Neural-network predictions.

ML-r2SCAN run on Ag6Zn4Al4Mg2Sr11 (No. 166) finished: R at λ = 650 nm = 63.0 %
ML-r2SCAN run on Zn2Au5Pt (No. 36) finished: R at λ = 650 nm = 69.4 %
ML-r2SCAN run on ScHf2Ge2 (No. 164) finished: R at λ = 650 nm = 48.9 %
ML-r2SCAN run on CoPt2Tb5 (I4/mmm) finished: R at λ = 650 nm = 55.2 %
ML-r2SCAN run on AgPd2Si3 (No. 44) finished: R at λ = 650 nm = 55.1 %
ML-r2SCAN run on CdPt7Ge2 (No. 139) finished: R at λ = 650 nm = 62.8 %
ML-r2SCAN run on Sn6Mn4Ca (No. 121) finished: R at λ = 650 nm = 58.8 %
ML-r2SCAN+rVV10 run on chromium diselenide (No. 164) finished: R at λ = 650 nm = 29.3 %
ML-r2SCAN run on Tb3As2S2 (No. 12) finished: R at λ = 650 nm = 27.3 %
ML-r2SCAN+rVV10 run on Nb2AlSb6 (No. 12) finished: R at λ = 650 nm = 51.1 %
ML-r2SCAN run on Sc2Ti2Ga3SiNi2 (Amm2) finished: R at λ = 650 nm = 53.9 %
ML-r2SCAN run on W2TbTeC (No. 63) finished: R at λ = 650 nm = 48.6 %
ML-r2SCAN run on YSn2Ga5 (Immm) finished: R at λ = 650 nm = 78.8 %
ML-r2SCAN run on SnY3 (No. 139) finished: R at λ = 650 nm = 50.6 %
ML-r2SCAN run on In3Ag3Sr (No. 59) finished: R at λ = 650 nm = 70.4 %
ML-r2SCAN run on BiAu3 (Pmmn) finished: R at λ = 650 nm = 67.1 %